Surrogate-model predictions

[ML-r2SCAN+rVV10] Pb (001)/AlN (10−10) interface (remark: this method failed its lab check): interfacial work of separation = 0.95 J m-2
[ML-r2SCAN+rVV10] tetragonal Ti3Ge (110) on a X1-La2SiO5 (100) substrate (remark: this method failed a lab check: work of separation): interfacial work of separation = 1.62 J m-2
[ML-r2SCAN+rVV10] chalcopyrite AgGaTe2 (101) on a hexagonal LaSeF (0001) substrate: interfacial work of separation = 0.52 J m-2
[ML-r2SCAN+rVV10] P-31m Li2ZrF6(10-10) on P3121 AlAsO4(10-12): interfacial work of separation = 0.63 J m-2
[ML-r2SCAN+rVV10] CaCu5-type ThIr5 (10-10) on a cubic LuMg (110) substrate: interfacial work of separation = 4.75 J m-2
[ML-r2SCAN+rVV10] orthorhombic FeAl3Si2 (001) on a cubic TmAu (111) substrate: interfacial work of separation = 2.96 J m-2
[ML-r2SCAN+rVV10] marcasite-type NiSb2 (101) on a cubic Fe (100) substrate: interfacial work of separation = 2.74 J m-2
[ML-r2SCAN+rVV10] orthorhombic SrRuO3 (100) on a perovskite YScO3 (001) substrate (remark: this method failed a lab check: work of separation): interfacial work of separation = 3.34 J m-2
[ML-r2SCAN+rVV10] Sn(100) on TiAl-ended Ti3AlN(111) (antiperovskite structure) (remark: this method has passed no lab check, and failed one on pairs that react): interfacial work of separation = 2.65 J m-2
[ML-r2SCAN+rVV10] C15 YPt2 (110) on an α-CdP2 (110) substrate (remark: this method failed a lab check: work of separation): interfacial work of separation = 1.8 J m-2
[ML-r2SCAN+rVV10] P3121 BeF2(10-10) on I4/mmm Li2CN2(101): interfacial work of separation = 0.63 J m-2
[ML-r2SCAN+rVV10] Fd-3m LaPt2(111) on Pm-3m CuAu3(111): interfacial work of separation = 2.91 J m-2
[ML-r2SCAN+rVV10] cubic LaMg2 (111) on a hexagonal ZnO (10-10) substrate (remark: this method failed a lab check: work of separation): interfacial work of separation = 2.37 J m-2
[ML-r2SCAN+rVV10] perovskite YCrO3 (001) on an orthorhombic YAlO3 (001) substrate: interfacial work of separation = 3.84 J m-2
[ML-r2SCAN+rVV10] NiAs-type RhTe (10-11) on a CsCl-type NdCd (100) substrate: interfacial work of separation = 3.4 J m-2
[ML-r2SCAN+rVV10] orthorhombic Ru5Si3 (010) on an antiperovskite K3OI (100) substrate (remark: this method failed a lab check: work of separation): interfacial work of separation = 1.53 J m-2